Rough figures, taken from calculations and perturbed at random.

In the case of PbI2 on MoSe2, the conduction band discontinuity ΔE<sub>c</sub> (positive if higher in PbI<sub>2</sub>) from approximate r²SCAN+rVV10 with HSE06 band edges is about -0.16 eV.
For a system consisting of migration of the platinum interstitial in zinc-blende cadmium(II) telluride (q=0), the approximate r²SCAN E<sub>m</sub> (3D) is about 0.67 eV.
The max. E<sub>TS</sub> over solute jumps obtained with approximate HSE06 for Sn migration by the vacancy mechanism in GaAs (F-43m, zinc-blende, on Ga's site, paired with a vacancy of Ga, charge -2) is about 2.12 eV.
With exchange and correlation described by approximate r²SCAN with HSE06 band edges, the Φ<sub>Bp</sub> for TaMoN on InGaP2(001) (remark: this method failed its lab check) is about 0.8 eV.
